compound  symmetry  method  electron effective mass [m₀]
AsGaSe3  P1  ML-r²SCAN+rVV10  0.51
CdCsO9P3  Pnma  ML-DFT (r2SCAN)  0.54
C4H7TlN2O3  C2221  ML-r²SCAN+rVV10  1.70
Ca2Cl5  P21/m  ML-r²SCAN+rVV10  7.9
Li5P3Si  Cc  ML-DFT (r2SCAN)  0.59
Cu3In3MnS11Sr3  P21/m  ML-r²SCAN+rVV10  0.97
Ge4La4N6O5  P213  ML-DFT (r2SCAN)  0.75
Gd2YHO3ClF  P-3m1  ML-r²SCAN+rVV10  5.3
Ba2CoO4Zn  P3121  ML-r²SCAN+U  0.50
Cl3LiMg  R3c  ML-r²SCAN+rVV10  0.42
Ag4Ca6S5Se3  C2/m  ML-r²SCAN+rVV10  0.31
MnO4Ti  Cmmm  ML-r²SCAN+U  0.72